RaTcF6 (space group C2/m) by ML-hybrid DFT (HSE06) => estimated E<sub>g</sub> 4.42 eV
hexagonal In<sub>2</sub>Se (space group P6<sub>3</sub>/mmc) by ML-hybrid DFT (HSE06) => estimated E<sub>g</sub> 0.00 eV
monoclinic BaCu<sub>17</sub>B<sub>3</sub>Se<sub>3</sub>O<sub>13</sub> (space group P2<sub>1</sub>) by ML-hybrid DFT (HSE06) => estimated E<sub>g</sub> 1.53 eV
cubic Mg<sub>3</sub>Sc<sub>3</sub>BIr<sub>7</sub>Rh<sub>3</sub> (space group P-43m) by ML-hybrid DFT (HSE06) => estimated E<sub>g</sub> 0.00 eV
tetragonal Y<sub>2</sub>GeMoO<sub>8</sub> (space group I-4) by ML-hybrid DFT (HSE06) => estimated E<sub>g</sub> 3.80 eV
CaPu4O9 (space group P2/c) by ML-DD-r2SCANH with spin-orbit coupling => estimated E<sub>g</sub> 2.69 eV
VMnGa (space group I4mm) by ML-hybrid DFT (HSE06) => estimated E<sub>g</sub> 0.00 eV
monoclinic C<sub>14</sub>H<sub>13</sub>N<sub>3</sub>O<sub>2</sub> (space group C2) by ML-hybrid DFT (HSE06) => estimated E<sub>g</sub> 3.60 eV
orthorhombic NbTcAs<sub>4</sub> (space group Pmma) by ML-HSE06+D3 => estimated E<sub>g</sub> 0.00 eV
triclinic Na<sub>11</sub>MnMo<sub>6</sub>O<sub>24</sub> (space group P1) by ML-DD-r2SCANH with spin-orbit coupling => estimated E<sub>g</sub> 3.35 eV
tetragonal SrF<sub>3</sub> (space group P4<sub>2</sub>/m) by ML-HSE06+D3 => estimated E<sub>g</sub> 4.17 eV
triclinic Cr<sub>4</sub>H<sub>4</sub>I<sub>2</sub> (space group P-1) by ML-hybrid DFT (HSE06) => estimated E<sub>g</sub> 1.51 eV
Cd5OP4 (space group Immm) by ML-hybrid DFT (HSE06) => estimated E<sub>g</sub> 0.40 eV
Hg2Cd2TeSeI4 (space group #9) by ML-hybrid DFT (HSE06) => estimated E<sub>g</sub> 2.20 eV
monoclinic LaMnSiO<sub>5</sub> (space group C2/c) by ML-DD-RSH-CAM with spin-orbit coupling => estimated E<sub>g</sub> 4.74 eV
rhombohedral Li<sub>2</sub>MgCdF<sub>6</sub> (space group R3) by ML-hybrid DFT (HSE06) => estimated E<sub>g</sub> 7.17 eV